Machine-learning estimates, not calculations

ML-estimated r2SCAN+rVV10 gives Fm-3m YP(100) on P63/mmc Ti2AlN(0001) a W_sep of 2.65 J m-2. ML-estimated r2SCAN+rVV10 predicts that PtTe2(0001) [P-3m1] with a LaPb3(111) [Pm-3m] overlayer has a W_sep of 0.86 J m-2. ML-estimated r2SCAN+rVV10 predicts that XeF2(101) [I4/mmm] with a RuS2(100) [Pa-3] overlayer has a W_sep of 0.87 J m-2. ML-estimated r2SCAN+rVV10 predicts that BaMoO4(101) [I41/a] with an AlInN2(110) [Pmc21] [wurtzite (10-10)] overlayer has a W_sep of 1.11 J m-2. ML-estimated r2SCAN+rVV10 predicts that P4/mmm CuAu(110) on Fd-3m Si(100) (remark: this method failed a lab check: work of separation) has a W_sep of 2.39 J m-2. ML-estimated r2SCAN+rVV10 gives Immm Nb3B4(001) on Pbam Ru5Si3(010) a W_sep of 4.91 J m-2. ML-estimated r2SCAN+rVV10 predicts that ZnO(11-20) [P63mc] with a Sr2NI(10-14) [R-3m] overlayer has a W_sep of 1.16 J m-2. ML-estimated r2SCAN+rVV10 predicts that P-421m BaS3(100) on I4/mmm Sr4As2O(001) has a W_sep of 0.9 J m-2. ML-estimated r2SCAN+rVV10 gives PbSe(100) [Fm-3m] with a Co2MnGa(100) [Fm-3m] overlayer (remark: this method failed a lab check: work of separation) a W_sep of 1.73 J m-2. ML-estimated r2SCAN+rVV10 gives KNdTe2(0001) [R-3m] with a Ta3AlC2(0001) [P63/mmc] overlayer (remark: this method failed a lab check: work of separation) a W_sep of 0.46 J m-2. ML-estimated r2SCAN+rVV10 predicts that RhF3(10-14) [R-3c] with a Sc4C3(100) [I-43d] overlayer has a W_sep of 5.06 J m-2. ML-estimated r2SCAN+rVV10 predicts that a Pt(111)/rock salt-structured NbN(001) stack (remark: this method has passed no lab check, and failed one on pairs that react) has a W_sep of 3.5 J m-2. ML-estimated r2SCAN+rVV10 predicts that SnSb2Te4(0001) [R-3m] with a SiGe(110) [F-43m] overlayer has a W_sep of 0.61 J m-2. ML-estimated r2SCAN+rVV10 gives Fm-3m TiC(100) on P213 CoSi(110) a W_sep of 2.61 J m-2. ML-estimated r2SCAN+rVV10 gives Cmcm CaTi2O4(001) on I4/mcm Ta2Si(101) a W_sep of 2.5 J m-2. ML-estimated r2SCAN+rVV10 predicts that K3Sb(0001) [P63/mmc] with a ZnCr2O4(111) [Fd-3m] overlayer has a W_sep of 1.42 J m-2.